Estimated by a model fitted to DFT

Compound & Symmetry & System & Theory & Remark & Result \\
\hline
cubic In2O3 & - & Si replacing an In atom beside a Na_In substitution & ML-predicted HSE06 & shallow levels aren't counted & +1/0 ionization level above the VBM 0.77 eV \\
sinoite (Si2N2O) & - & B on Si's site next to interstitial Mn & estimated HSE06 & - & pair binding energy for a Fermi level at mid-gap 1.65 eV \\
fluorite CaF2 & - & Ge(i) carrying total charge +4 & ML-estimated r2SCAN & - & migration enthalpy 2.42 eV \\
zinc-blende AlAs & - & interstitial H atom and the V_Al defect on neighbouring sites & ML-estimated HSE06 & shallow levels aren't counted & transition level above valence band (-1/-2) 1.31 eV \\
alpha-BeO & - & O monovacancy immediately neighbouring P occupying one O site & ML-predicted HSE06 & shallow levels aren't counted & depth of the +1/-1 level below the CBM 4.54 eV \\
m-HfO2 & - & complex of Sc replacing a Hf atom and a Si_Hf substitution & ML-estimated HSE06 & shallow levels aren't counted & ε(+2/+1) measured down from the conduction band edge 5.43 eV \\
germanium & - & Ga on the Ge sublattice with one Ti atom in place of a host Ge atom as its nearest neighbour & ML-HSE06 & - & reaction energy gain for Ga_Ge(-1) + Ti_Ge(0) → Ga_Ge–Ti_Ge(-1) -0.02 eV \\
BN & F-43m & titanium on the boron site next to interstitial fluorine & surrogate HSE06 & shallow levels aren't counted & transition level above valence band (+1/0) 0.51 eV \\